Estimates for ideal, clean interfaces

We ran ML-estimated r²SCAN+rVV10 on the chromium(110)/bismuth oxide (010) interface (remark: this method failed a lab check: a work of adhesion's change between two substrates) and found that its interfacial work of separation is 1.7 J m⁻². When carbon(0001) (P6_3/mmc) on TaNi3(001) (Pmmn) is calculated with ML-estimated r²SCAN+rVV10, the interfacial work of separation is 0.9 J m⁻². When the strontium(001)/MoSi-ended trimolybdenum silicide (001) interface is calculated with ML-estimated r²SCAN+rVV10 (remark: this method has passed no lab check, and failed one on pairs that react), the interfacial work of separation is 1.9 J m⁻². When molybdenum dioxide (100) (P4_2/mnm) on beryllium sulfide (110) (F-43m) is calculated with ML-estimated r²SCAN+rVV10 (remark: this method failed a lab check: work of separation), the interfacial work of separation is 1.9 J m⁻². When P63/mmc Mg(10-10) on Cmcm InI(111) is calculated with ML-estimated r²SCAN+rVV10 (remark: this method failed a lab check: work of separation), the interfacial work of separation is 0.6 J m⁻². We ran ML-estimated r²SCAN+rVV10 on Sc5Si3(0001) (P6_3/mcm) on zirconium diselenide (0001) (P-3m1) (remark: this method failed a lab check: work of separation) and found that its interfacial work of separation is 1.8 J m⁻². We ran ML-estimated r²SCAN+rVV10 on SrSn2As2(0001) (R-3m) on iron platinum (100) (P4/mmm) and found that its interfacial work of separation is 2.2 J m⁻². When Pm-3m TiRe(100) on I4/mcm CuAl2(101) is calculated with ML-estimated r²SCAN+rVV10, the interfacial work of separation is 4.6 J m⁻².